{"formula": "SrAlF5", "sg": "P21/c", "case": "(011) surface", "xc": "ML-DFT (r2SCAN)", "surface energy γ [J/m2]": 0.57}
{"formula": "Na6Mg7OF18", "sg": "P212121", "xc": "ML-DFT (r2SCAN)", "remark": "without LO-TO splitting", "maximum zone-center phonon frequency (no LO-TO splitting) [cm^-1]": 601}